Estimates from a network trained on simulations:

When As on Ge's site in Ag2MgGeS4 in Pmc21 is calculated with an ML model of the study of a defect (r2SCAN+rVV10, against HSE06's band edges) (remark: further charges may be stable), the defect formation energy E_f (E_F at midgap, most favorable chemical potentials) is 0.95 eV.
When an indium-for-strontium substitution in strontium scandium oxide Sr₂Sc₂O₅ in C2/m is calculated with an ML model of the study of a defect (r2SCAN, against HSE06's band edges, with one trapped carrier's self-interaction removed) (remark: further charges may be stable), the defect formation energy E_f (E_F at midgap, most favorable chemical potentials) is 0.46 eV.
When a magnesium interstitial defect in cerium zirconium oxide Ce₃ZrO₈ in Pm-3m is calculated with an ML model of the study of a defect (r2SCAN, against HSE06's band edges) (remark: further charges may be stable), the defect formation energy E_f (E_F at midgap, most favorable chemical potentials) is 0.65 eV.
When a vacant strontium site in Sr₂SbO₂(PO₄) in Cmc2₁ is calculated with an ML model of the study of a defect (r2SCAN, against HSE06's band edges, with one trapped carrier's self-interaction removed) (remark: further charges may be stable), the defect formation energy E_f (E_F at midgap, most favorable chemical potentials) is 0.91 eV.
We ran ML-r2SCAN with HSE06 band edges on a nitrogen-for-antimony substitution in AgGeSbO₅ in C2/c (in the growth that favours it most) (remark: further charges may be stable) and found that its energy of defect formation with the Fermi level at the gap centre is 5.16 eV.
When an oxygen interstitial in cadmium magnesium oxide Cd₂MgO₃ in Imm2 (in the growth that favours it most) is calculated with ML-r2SCAN with HSE06 band edges (remark: further charges may be stable), the energy of defect formation with the Fermi level at the gap centre is 2.48 eV.
When a fluorine-for-sulfur substitution in La₃CuGeS₇ in P6₃ (in the growth that favours it most) is calculated with ML-r2SCAN with HSE06 band edges (remark: further charges may be stable), the energy of defect formation with the Fermi level at the gap centre is 1.28 eV.
We ran an ML model of the study of a defect (r2SCAN, against HSE06's band edges) on C on N's site in InAl3N4 in Cm (remark: further charges may be stable) and found that its defect formation energy E_f (E_F at midgap, most favorable chemical potentials) is 3.61 eV.
We ran ML-r2SCAN with HSE06 band edges on a rubidium-for-scandium substitution in lanthanum scandium aluminum oxide La₂ScAlO₆ in P2₁/c (in the growth that favours it most) (remark: further charges may be stable) and found that its energy of defect formation with the Fermi level at the gap centre is 4.01 eV.
When a niobium-for-zirconium substitution in calcium zirconium vanadium oxide CaZrV₂O₈ in I-4m2 (in the growth that favours it most) is calculated with ML-r2SCAN with HSE06 band edges (remark: further charges may be stable), the energy of defect formation with the Fermi level at the gap centre is 0.43 eV.
We ran ML-r2SCAN with HSE06 band edges on a chlorine-for-oxygen substitution in dibarium germanate in P2₁/c (in the growth that favours it most) (remark: further charges may be stable) and found that its energy of defect formation with the Fermi level at the gap centre is 1.72 eV.
We ran ML-r2SCAN with HSE06 band edges on a nitrogen-for-oxygen substitution in platinum titanium oxide PtTiO₃ in P4mm (in the growth that favours it most) (remark: further charges may be stable) and found that its energy of defect formation with the Fermi level at the gap centre is 2.50 eV.
We ran ML-r2SCAN with HSE06 band edges on a lanthanum-for-strontium substitution in strontium zirconium oxide Sr₂Zr₇O₁₆ in R-3 (in the growth that favours it most) (remark: further charges may be stable) and found that its energy of defect formation with the Fermi level at the gap centre is -1.78 eV.
We ran an ML model of the study of a defect (r2SCAN, against HSE06's band edges) on an iron-for-silicon substitution in ordered ZnSiSb₀.₅As₁.₅ in C2 (remark: further charges may be stable) and found that its defect formation energy E_f (E_F at midgap, most favorable chemical potentials) is 1.56 eV.
When Ga vacancy in LiGaTeAs in Cc (in the growth that favours it most) is calculated with ML-r2SCAN+rVV10 with HSE06 band edges (remark: further charges may be stable), the energy of defect formation with the Fermi level at the gap centre is 1.78 eV.
When an erbium-for-gallium substitution in gallium(III) antimonide in F-43m (in the growth that favours it most) is calculated with ML-r2SCAN+rVV10 with HSE06 band edges (remark: further charges may be stable), the energy of defect formation with the Fermi level at the gap centre is 2.19 eV.
We ran an ML model of the study of a defect (r2SCAN, against HSE06's band edges, with one trapped carrier's self-interaction removed) on a magnesium antisite on the indium site in Mg₄InGaSn₃O₁₃ in P4₁22 (remark: further charges may be stable) and found that its defect formation energy E_f (E_F at midgap, most favorable chemical potentials) is 0.69 eV.
We ran ML-r2SCAN with HSE06 band edges on interstitial Ru in SrMgZnF6 in P-31c (in the growth that favours it most) (remark: further charges may be stable) and found that its energy of defect formation with the Fermi level at the gap centre is 3.52 eV.
When a vacant fluorine site in BaGa(BS₃)F₂ in P6₃/m (in the growth that favours it most) is calculated with ML-r2SCAN with HSE06 band edges (remark: further charges may be stable), the energy of defect formation with the Fermi level at the gap centre is 0.90 eV.
We ran an ML model of the study of a defect (r2SCAN, against HSE06's band edges) on a magnesium antisite on the tin site in magnesium tin phosphide MgSnP₂ in Pca2₁ (remark: further charges may be stable) and found that its defect formation energy E_f (E_F at midgap, most favorable chemical potentials) is 1.68 eV.
We ran ML-r2SCAN+rVV10 with HSE06 band edges on a vacant indium site in indium gallium telluride InGaTe₃ in Cc (in the growth that favours it most) (remark: further charges may be stable) and found that its energy of defect formation with the Fermi level at the gap centre is 0.99 eV.
When a calcium-for-barium substitution in barium copper oxide BaCu₂O₂ in I4₁/amd (in the growth that favours it most) is calculated with ML-r2SCAN with HSE06 band edges (remark: further charges may be stable), the energy of defect formation with the Fermi level at the gap centre is 0.62 eV.
We ran ML-r2SCAN with HSE06 band edges on an aluminum interstitial in barium aluminum oxide in P6₃ (in the growth that favours it most) (remark: further charges may be stable) and found that its energy of defect formation with the Fermi level at the gap centre is -0.72 eV.
When a barium-for-rubidium substitution in RbOH·H₂O in Cmc2₁ (in the growth that favours it most) is calculated with ML-r2SCAN with HSE06 band edges (remark: further charges may be stable), the energy of defect formation with the Fermi level at the gap centre is 0.41 eV.